Rough figures, taken from calculations and perturbed at random.

For Ge on Al's site next to a vacancy of O in α-Al2O3 (R-3c) (remark: Ge_Al–v_O can rearrange into a lower defect), we find the approximate PBE0 (3+/+) level relative to the valence band maximum to be 3.2 eV.
For a defect pair of O on the N site and a missing N atom (O_N–v_N) in sinoite (Si2N2O), we find the approximate HSE06 (0/−) level relative to the valence band maximum to be about 5.71 eV.
If you need the (2+/0) level relative to the valence band maximum for a defect pair of S replacing As and an interstitial H atom (S_As–H_i) in GaAs, approximate HSE06 gives about -0.22 eV.
With approximate PBE0, the (3+/2+) level relative to the valence band maximum for a defect pair of Ge replacing La and Zr replacing La (Ge_La–Zr_La) in hexagonal La2O3 (remark: the host may rearrange around Ge_La–Zr_La(+3)) is 0.50 eV.
